## monoclinic Cu2Te3(010) slab [C2/m, No. 12]
ML-r2SCAN+rVV10 results
surface energy per unit area: 0.33 J/m2

## hexagonal Li3Rh2Sn4(30-31) slab [P63/mmc, No. 194]
ML-r2SCAN results
surface energy per unit area: 0.89 J/m2